Cu₃O₁₂Ru₄Tm [No. 204], one copper and one ruthenium atom with their lattice sites swapped, charge: 0; ML-r2SCAN meta-GGA; defect formation energy E_form of a closely spaced antisite pair 1.40 eV
a-Te₄₄Ga₂₁As₁₈Se₁₇; ML-r²SCAN+rVV10 (remark: a learned potential made the glass); material density 5.16 g cm⁻³
As₂Se₃ [No. 62], Hᵢ, at the defect's most favorable μ limit; ML-r²SCAN+rVV10 with HSE06 band edges (remark: further charges may be stable); formation energy for E_F in the middle of the band gap 1.04 eV
CuLa₂O₆Ru [No. 2]; ML-r²SCAN+U (remark: without LO-TO splitting); highest optical phonon frequency at Γ 657 cm-1
Cl₅NaTc [No. 15]; ML-r²SCAN+rVV10; B_0 18.5 GPa
Mo₃S₄/3C-SiC(001); ML-r²SCAN with HSE06 band edges (remark: this method failed a lab check); electron injection barrier 0.23 eV
Re₃Sb in contact with ZrO₂; ML-r2SCAN meta-GGA (remark: a learned potential made the glass; this method failed a lab check); WF_eff 4.52 eV
In0.375Al0.625Sb/AlAs on AlSb(110); ML-HSE06 + SOC (remark: this method failed a lab check); band offset CBM(second layer) − CBM(first layer) -0.69 eV